Calculated results with some random noise added

compound & symmetry & case & method & remark & result \\
\hline
wurtzite AlN & P63mc & complex of C at a N site and Li on the Al site & approximate HSE06 & C_N–Li_Al(+5) can rearrange into a lower defect; C_N–Li_Al(+5) may not be converged; C_N–Li_Al(+4) can rearrange into a lower defect; C_N–Li_Al(+4) may not be converged; C_N–Li_Al can rearrange into a lower defect & transition level for +5/+4 relative to the VBM 0.87 eV \\
monoclinic HfO2 & - & Mg on Hf's site next to S on O's site & approximate HSE06 & Mg_Hf–S_O(+4) may not be converged & thermodynamic charge transition level (+4/+2) from the valence band 1.33 eV \\
zircon-type HfSiO4 & - & substitutional P on the Si site with the B_Si substitutional defect as its nearest neighbour & approximate HSE06 & some electrons of B_Si–P_Si(-4) may be the host's own; B_Si–P_Si(-4) may not be converged; some electrons of P_Si(-5) may be the host's own; P_Si(-5) may not be converged & binding energy with the Fermi level at the conduction band's bottom -1.33 eV \\
BN & F-43m & Hf interstitial carrying total charge +2, zinc-blende & approximate r2SCAN & - & migration enthalpy (in all three dimensions) 3.5 eV \\
rhombohedral LaAlO3 & - & substitutional Mg on the Al sublattice next to Mg in place of one Al atom & approximate HSE06 & the host may rearrange around Mg_Al–Mg_Al(+2); the host may rearrange around Mg_Al–Mg_Al(+1) & transition level above valence band (+2/+1) -0.46 eV \\
HfZrO4 & Pc & Si on Hf's site next to a vacancy of O, an ordered alloy & approximate HSE06 & some electrons of Si_Hf(-2) may be the host's own & binding energy evaluated at the conduction band's bottom 0.1 eV \\
α-quartz SiO2 & - & Ge_Si-Hf_Si pair & approximate HSE06 & - & 0/-1 transition level relative to the CBM (downward) 0.66 eV \\
Al2O3 & R-3c & Cl substituting O and migrating via a O vacancy with charge +3, corundum & approximate r2SCAN & - & migration barrier (in all three dimensions) 2.14 eV \\
4H-SiC & P63mc & 1NN complex of a single C vacancy with N at a site normally held by C & approximate HSE06 & - & 0/-1 ionization level above the VBM 1.66 eV \\
silicon & - & C_Si-Zn_Si complex & approximate HSE06 & - & transition level below conduction band (-1/-2) 0.91 eV \\
wurtzite GaN & P63mc & single Al atom replacing Ga directly beside the V_Ga defect & approximate HSE06 & - & thermodynamic 0/-1 level above the valence band 1.49 eV \\
β-Ga2O3 & C2/m & Zn_Ga-V_O complex & approximate HSE06 & - & equilibrium binding energy at the conduction band's bottom 0.7 eV \\